Estimates for ideal, clean interfaces

At the ML-r2SCAN+rVV10 level, MgSiAs$_{2}$(001)/BeTe(100) shows a work of separation of 1.56 J/m². At the ML-r2SCAN+rVV10 level, LaS(100)/PdTe$_{2}$(0001) shows a work of separation of 1.38 J/m². According to ML-r2SCAN+rVV10, P63/mmc Hf2S(0001) on I-42d SiO2(101) (remark: this method failed a lab check: work of separation) has a work of separation of 2.97 J/m². According to ML-r2SCAN+rVV10, CuInO$_{2}$(01$\bar{1}$2)/BAs(111)B has a work of separation of 1.16 J/m². At the ML-r2SCAN+rVV10 level, Ti$_{3}$SiC$_{2}$(0001)/TcP$_{3}$(100) (remark: this method failed a lab check: work of separation) shows a work of separation of 4.99 J/m². At the ML-r2SCAN+rVV10 level, hexagonal MoS$_{2}$(0001)/Ba$_{3}$P$_{2}$O$_{8}$(0001) shows a work of separation of 0.29 J/m². According to ML-r2SCAN+rVV10, LuMg(110)/ZrAl$_{3}$(001) has a work of separation of 2.61 J/m². At the ML-r2SCAN+rVV10 level, P63/mmc NiAs(10-10) on Fd-3m YNi2(111) shows a work of separation of 3.17 J/m².